Al9Rh31Sc2Sr3Ta in Cm; ML-r2SCAN; optical reflectivity R at 633 nm: 64.7 %
Pd13Ti3 in I4mm; ML-r2SCAN; optical reflectivity R at 633 nm: 64.7 %
LaMgPd2Sc2 in P4322; ML-r2SCAN; optical reflectivity R at 633 nm: 58.3 %
NTaZnZr2 in P4/mmm; ML-r2SCAN; optical reflectivity R at 633 nm: 51.7 %
Al4LaRu in Pmma; ML-r2SCAN; optical reflectivity R at 633 nm: 53.7 %
Ba2Cu5Mn5 in Amm2; ML-r2SCAN; optical reflectivity R at 633 nm: 53.2 %
IrPd3Sc2Sn4 in P-4m2; ML-r2SCAN; optical reflectivity R at 633 nm: 55.9 %
CaGa2SrZn2 in P-3m1; ML-r2SCAN; optical reflectivity R at 633 nm: 62.7 %
Mg5Ti3Y9Zn6 in P21/c; ML-r2SCAN; optical reflectivity R at 633 nm: 56.7 %
Al3In2Sc2 in C2/m; ML-r2SCAN; optical reflectivity R at 633 nm: 57.2 %
Ag4LiSe2 in R-3m; ML-r2SCAN; optical reflectivity R at 633 nm: 31.9 %
Sc5Pa3TiIr3Rh3 in P-6m2; ML-r2SCAN; optical reflectivity R at 633 nm: 53.6 %
Ag4Cd2Sr in Cmmm; ML-r2SCAN; optical reflectivity R at 633 nm: 79.8 %
MnPt3Al2 in Imma; ML-r2SCAN; optical reflectivity R at 633 nm: 56.8 %
Mo5Se4Zn in I4/m; ML-r2SCAN; optical reflectivity R at 633 nm: 46.8 %
Ca2Ga2Te in R-3m; ML-r2SCAN+rVV10; optical reflectivity R at 633 nm: 42.5 %